Al2GaCu3Se6 (C2, no. 5), Si dopant on an Al site, at the allowed chemical potentials that minimize its formation energy; ML-r2SCAN with HSE06 band edges (remark: further charges may be stable); formation energy ΔE_f with the Fermi level at the center of the bandgap 0.75 eV
Ag6SiO4(SO4) (I41/amd), interstitial Cl; an ML model of the study of a defect (r2SCAN, against HSE06's band edges, with one trapped carrier's self-interaction removed) (remark: further charges may be stable); defect formation energy E_f (E_F at midgap, most favorable chemical potentials) 2.23 eV
GaSe (R3m), P on Se's site, in the growth that favours it most; ML-r2SCAN+rVV10 with HSE06 band edges (remark: further charges may be stable); formation energy ΔE_f with the Fermi level at the center of the bandgap 0.53 eV
In6Ba4O13 (Iba2, no. 45), interstitial H atom; an ML model of the study of a defect (r2SCAN, against HSE06's band edges) (remark: further charges may be stable); defect formation energy E_f (E_F at midgap, most favorable chemical potentials) -0.02 eV
SnTi3O8 (P2, no. 3), interstitial H atom; an ML model of the study of a defect (r2SCAN, against HSE06's band edges, with one trapped carrier's self-interaction removed) (remark: further charges may be stable); defect formation energy E_f (E_F at midgap, most favorable chemical potentials) -0.56 eV
YInSe3 (Pnma, no. 62), Se-on-Y antisite defect, at the allowed chemical potentials that minimize its formation energy; ML-r2SCAN+rVV10 with HSE06 band edges (remark: further charges may be stable); formation energy ΔE_f with the Fermi level at the center of the bandgap 1.30 eV
SrZn7O8 (P-4), Al on Zn's site, in the growth that favours it most; ML-r2SCAN with HSE06 band edges (remark: further charges may be stable); formation energy ΔE_f with the Fermi level at the center of the bandgap -1.12 eV
Mg9Ni3SnO14 (P-3m1), Mg vacancy, in the growth that favours it most; ML-r2SCAN with HSE06 band edges (remark: further charges may be stable); formation energy ΔE_f with the Fermi level at the center of the bandgap 0.75 eV
antimony thiophosphate (P-1, no. 2), Se dopant on a Sb site, at the allowed chemical potentials that minimize its formation energy; ML-r2SCAN+rVV10 with HSE06 band edges (remark: further charges may be stable); formation energy ΔE_f with the Fermi level at the center of the bandgap 0.57 eV
sodium tetrabromogallate (Pnma, no. 62), interstitial Fe atom; an ML model of the study of a defect (r2SCAN+rVV10, against HSE06's band edges) (remark: further charges may be stable); defect formation energy E_f (E_F at midgap, most favorable chemical potentials) 1.47 eV
tetraaluminium tricarbide (R-3m, no. 166), Be dopant on an Al site, at the allowed chemical potentials that minimize its formation energy; ML-r2SCAN with HSE06 band edges (remark: further charges may be stable); formation energy ΔE_f with the Fermi level at the center of the bandgap 0.91 eV
Zr5Y4BaO17 (P21/m, no. 11), missing O atom, at the allowed chemical potentials that minimize its formation energy; ML-r2SCAN with HSE06 band edges (remark: further charges may be stable); formation energy ΔE_f with the Fermi level at the center of the bandgap -1.93 eV
La6SO12 (R-3, no. 148), S-on-La antisite defect, at the allowed chemical potentials that minimize its formation energy; ML-r2SCAN with HSE06 band edges (remark: further charges may be stable); formation energy ΔE_f with the Fermi level at the center of the bandgap 2.24 eV
ZnCuLaAs2 (P3m1, no. 156), vanadium dopant on a La site, at the allowed chemical potentials that minimize its formation energy; ML-r2SCAN+rVV10 with HSE06 band edges (remark: further charges may be stable); formation energy ΔE_f with the Fermi level at the center of the bandgap 1.12 eV
HgCu2SiSe2S2 (Fmm2, no. 42), F dopant on a S site, at the allowed chemical potentials that minimize its formation energy; ML-r2SCAN with HSE06 band edges (remark: further charges may be stable); formation energy ΔE_f with the Fermi level at the center of the bandgap 1.00 eV
MgBe2S3 (Pm), Be vacancy, in the growth that favours it most; ML-r2SCAN with HSE06 band edges (remark: further charges may be stable); formation energy ΔE_f with the Fermi level at the center of the bandgap 0.87 eV